Rough figures, taken from calculations and perturbed at random.

For the transition level below conduction band (+2/+1) of the silicon–silicon complex (Si_B–Si_B) in zinc blende BN, approximate HSE06 yields about 2.2 eV.
We report the approximate r2SCAN transition level above valence band (-1/-2) for La on Hf's site next to interstitial Li in monoclinic HfO2 (P21/c) (remark: some electrons of La_Hf–Li_i(-1) may be the host's own; some electrons of La_Hf–Li_i(-2) may be the host's own) as about 4.77 eV.
For the interface between Pd₃B and GaSb (100) (remark: this method failed its lab check), the hole barrier expected from approximate r²SCAN with HSE06 band edges is about -0.71 eV.
At the approximate HSE06 level, the segregation energy (from the interior of GaAs) for the Mg-for-Al or Mg-for-Ga substitution at the heterointerface of Al₀.₂₅Ga₀.₇₅As on (001)-oriented GaAs (2D concentration of 1.56×10¹⁴ atoms per cm²) is about 0.0 eV.
Approximate r2SCAN puts the transition level above valence band (-2/-4) for the nitrogen–fluorine complex (Nᵢ–F_O) in monoclinic HfO₂ (P2₁/c, #14) (remark: F_O–N_i(-2) can rearrange into a lower defect; F_O–N_i can rearrange into a lower defect; at or just beyond a band edge in HSE06) at 4.5 eV.
For Se_Si on the film side of the a-Ti₀.₅₀(Si,Ge)0.50/Si₀.₅Ge₀.₅ contact (wide sample 2, site 19, neighbors: 7 Ti + 1 Ge + 1 Si), the approximate HSE06+SOC segregation energy from the bulk is -1.74 eV.
Method: approximate HSE06; property: binding energy (positive if they attract) (between neutral defects); structure: Cl on O's site next to Mg on Cu's site in Cu2O (Pn-3m) (remark: Cl_O–Mg_Cu(0) can rearrange into a lower defect; Cl_O–Mg_Cu can rearrange into a lower defect); value: 1.45 eV.
With the approximate r2SCAN functional, the solute-vacancy binding energy (positive if they attract) for W migration by the vacancy mechanism in Mo (Im-3m, bcc, on Mo's site, paired with a vacancy of Mo) works out to about 0.11 eV.
The value we adopt for the approximate r²SCAN+rVV10 with HSE06 band edges conduction offset (film less substrate) of rhombohedral LiNbO₃ (112̄0) on top of monoclinic ZrO₂ (110) is about -0.5 eV.
Within approximate r2SCAN, the migration barrier (in all three dimensions) for diffusion of interstitial hydrogen in zinc blende ZnTe (F4̄3m, #216, q = -1) comes to about 1.01 eV.
Checked the approximate HSE06 transition level below conduction band (+1/0) for Ga on Si's site next to Sn on Si's site in alpha-quartz SiO2 (P3221) (remark: the host may rearrange around Ga_Si–Sn_Si(+1)) and got 7.86 eV.
For the arsenic–arsenic complex (As_N–As_N) in hexagonal GaN, the transition level below conduction band (+2/+1) expected from approximate HSE06 is about 1.9 eV.
In the approximate r2SCAN description of diffusion of interstitial lithium in tetragonal ZrO₂ (P4₂/nmc, #137, q = +1) (remark: The r2SCAN search in the smaller supercell gave a path whose top lies 1.9 eV above this path's highest saddle in that same cell; r2SCAN's barrier changed by +1.64 eV from the smaller supercell to the larger, so it may not be converged in the cell's size; With this defect the whole of the smaller supercell can distort from the tetragonal structure, and fall in r2SCAN by 0.6 eV), the migration barrier (in all three dimensions) is about 2.48 eV.
Within approximate r2SCAN, the solute-vacancy binding energy (positive if they attract) for gold-vacancy-assisted migration of gold-site titanium in fcc Au (Fm3̄m, #225) comes to 0.06 eV.
